Properties predicted by machine learning for real and hypothetical materials.

ML-r²SCAN+U run on WRu3O6 in P1 finished: volume = 11 Å³/atom
ML-DFT (r2SCAN) run on ZnCu6SiPt3 in Cmmm finished: volume = 13 Å³/atom
ML-r²SCAN+rVV10 run on HBr3Cl4F in Pc finished: volume = 26 Å³/atom
ML-r²SCAN+rVV10 run on BaAlIn11TeAs12 in I-4 finished: volume = 29 Å³/atom